According to ML-r²SCAN, B2Be9Ru3Sc6Yb4 [#191] has a relative change in magnetic moment per unit volumetric strain, (dM/M)/(dV/V) of 0.32.

According to ML-r²SCAN+U, CoCl2·4H2O [#14] has a net magnetic moment μ of 0.035 μB per atom.

At the ML-r²SCAN level, InPdScZn [#216] shows a density of electronic states at ε_F of 0.403 per eV per atom.

At the ML-r²SCAN+rVV10 level, GeNi3O5 [#61] shows a saturation magnetisation μ_0M_s of 0.001 T.

At the ML-GGA-PBEsol level, Cl2La3Se4 [#12] shows a Young's modulus E of 45.3 GPa.

According to ML-HSE, a Te vacancy (V_Te) in Ag2GeHgSe2Te2 [#5] (remark: further charges may be stable) has a trap depth E_c − E_t (0/−1) of 0.07 eV.

According to ML-r²SCAN, LaO3Rh [#63] has a V/N of 12.7 Å^3/atom.

According to ML-r²SCAN, CoLa6Si [#148] has a transverse wave speed c_T of 1.45 km s⁻¹.